Surrogate-model predictions for known or invented materials (not simulated directly)

crystal	symmetry	theory	predicted minimum direct energy gap [eV]
AgZn2BO4	Pmn21, no. 31	ML-r2SCAN+rVV10	1.6
KCO2N5	P21/c	ML-HSE	4.2